Approximate values: calculated results with some random noise added.

Next is N$_\text{i}$ diffusion in ZrSiO$_{4}$ (I4$_{1}$/amd, #141, zircon-type, triply positive), where approximate hybrid DFT (HSE06) puts the migration barrier in all three dimensions at 2.6 eV.
The approximate DFT (r2SCAN) E$_{seg}$ per defect for a (11-23) grain boundary in ruthenium with sulfur replacing the host atom at the compressed site is about -2.46 eV.
[approximate r2SCAN+rVV10] The ideal work of separation (unrelaxed) for the single-layer WS$_{2}$/Pt(110) interface is 1.50 J/m2.
Approximate r2SCAN+rVV10 with HSE06 band edges predicts the valence band offset E$_{v}$(bottom layer) − E$_{v}$(top layer) for a bilayer with Sb$_{2}$Te$_{2}$Se on top of SnS$_{2}$ (remark: this method failed a lab check: barrier for holes) to be -2.22 eV.
With approximate r2SCAN+rVV10, the work of separation for Fm-3m YP(100) on P63/mmc BN(0001) (remark: this method failed a lab check: work of separation) is about 0.88 J/m2.
As for Si-site Ga at the junction of amorphous Ti$_{0.50}$(Si,Ge)0.50 with Si$_{0.5}$Ge$_{0.5}$ (sample no. 14, layer 4, site no. 1, local environment: 2 Ge, 2 Si), the electron barrier height shift with approximate r2SCAN (VASP, unrelaxed, k points: 2) comes out at about 0.73 eV.
Result for the P-for-Si substitution at plane 5, site 1 (4-fold coordinated by Si) in a-Co$_{0.50}$Si$_{0.50}$-on-Si contact sample 1, approximate HSE06 (Ansatz, unrelaxed) level, electron barrier height shift: about -1.14 eV.
For a system consisting of trigonal BaMg$_{2}$Sb$_{2}$(0001) with a rhombohedral ScCl$_{3}$(0001) overlayer, the approximate r2SCAN+rVV10 with HSE06 band edges valence band offset E$_{v}$(film) − E$_{v}$(substrate) is -5.09 eV.
We report the approximate r2SCAN+rVV10 with HSE06 band edges E$_{F}$ − E$_{v}$ at the interface for Pm-3n V3Si(100) on Ibam Ba2ZnBi2(010) (remark: this method failed a lab check: a barrier's change between two metals on one substrate) as about -0.1 eV.
If you need the migration barrier in all three dimensions for C$_\text{i}$ diffusion in Cu (Fm-3m, #225, fcc), approximate DFT (r2SCAN) gives 0.9 eV.
The E$_{b}$ (neutral defects, positive if bound) that approximate hybrid DFT (HSE06) assigns to the As-S pair (As$_\text{Si}$–S$_\text{C}$) in 4H-SiC (P6$_{3}$mc, #186) is 1.25 eV.
Next is C_As at the Al$_{0.5}$Ga$_{0.5}$As/GaAs(001) interface (incorporated dose: 0.78x10^14 at/cm2), where approximate DFT (r2SCAN) puts the impurity segregation energy (interface minus bulk Al$_{0.5}$Ga$_{0.5}$As) at about -0.04 eV.
The E$_{b}$ (neutral defects, positive if bound) that approximate hybrid DFT (HSE06) assigns to Si on Al's site next to a vacancy of Al in zinc-blende AlAs (F-43m) (remark: Si_Al–v_Al can rearrange into a lower defect; v_Al can rearrange into a lower defect) is about 1.9 eV.
Going by approximate DFT (r2SCAN), the (−1/−2) level relative to the valence band maximum for a vacancy of O next to interstitial H in cubic Y2O3 (Ia-3) should be 4.49 eV.
Result for nitrogen occupying germanium or silicon sites at the interface of silicon grown on (001)-oriented Si$_{0.75}$Ge$_{0.25}$ (incorporated dose: 1.66x10^14 at/cm2) (remark: another sort of site lies lower; the alloy is an ordered stand-in; a nearly equal site gives another shift), approximate DFT (r2SCAN) level, impurity segregation energy (interface minus bulk Si$_{0.75}$Ge$_{0.25}$): about 0.0 eV.
